# A fitted model's guesses for possibly hypothetical materials (not simulated directly)

When the RhSn2/AlN(000-1) interface is calculated with ML-r2SCAN, the specific interface energy γi is 2.04 J/m². We ran ML-r2SCAN on InBi on InAlAs2(001) and found that its specific interface energy γi is 0.46 J/m². When the TaNi2/InGaAs2(001) interface is calculated with ML-r2SCAN, the specific interface energy γi is 0.97 J/m². When the Zr5Ge3/ZnO(0001) interface is calculated with ML-r2SCAN, the specific interface energy γi is -2.73 J/m².